Estimated by a model fitted to DFT

At the surrogate HSE06 hybrid DFT level, a magnesium–chromium defect pair (Mg<sub>Hf</sub>–Cr<sub>i</sub>) in m-hafnia (remark: shallow levels aren't counted) shows a (2-/3-) defect level above the top of the valence band of 5.48 eV.